All results below come from a machine-learned surrogate that estimates what the named method would give; none is a calculation or measurement. Some random noise has been added.

Estimated HSE06 | the complex formed when interstitial sodium joins the vacancy-dopant cluster SnV in Ge (remark: all defects neutral) | stepwise interstitial binding energy | about 1.0 eV
For vanadium replacing Ge complexed with an interstitial Cu atom in zinc blende SiGe (F-43m, compositionally ordered alloy), the estimated HSE06 binding energy (isolated defects minus complex) for neutral pair from neutral constituents is 1.6 eV.
Note that the estimated HSE06 binding energy (positive if they attract) (between neutral defects) for a B substitutional next to a Zr substitutional ($\mathrm{B_{Ge}}$–$\mathrm{Zr_{Ge}}$) in diamond-cubic Ge is 0.8 eV.
For B on Si's site next to interstitial S in diamond cubic Si (Fd-3m), estimated HSE06 gives the pairing energy (neutral pair from neutral constituents, energy cost of separating the pair) as 0.6 eV.
For Co on Ge's site next to Cr on Ge's site in zinc-blende SiGe (F-43m, an ordered alloy), the binding energy (positive if they attract) (between neutral defects) expected from estimated HSE06 is 0.4 eV.
The estimated HSE06 value of the complex binding energy for neutral pair from neutral constituents (positive = bound) for a defect pair of Ta in an interstitial position and Re substituting for Si in zinc-blende Si₀.₅Ge₀.₅ (F-43m, No. 216, ordered alloy structure) is 2.3 eV.
Modelling the platinum interstitial held at the dopant-decorated vacancy In2V in diamond-cubic Ge (Fd-3m) with estimated HSE06, one finds that the interstitial binding energy (relative to the existing neutral cluster and a distant neutral interstitial, positive if bound) is about 2.84 eV.
At the estimated HSE06 level, the interstitial trapping energy (energy before capture minus energy after, neutral charge states throughout) for the N2V complex in silicon-I after capturing the oxygen interstitial is 2.2 eV.
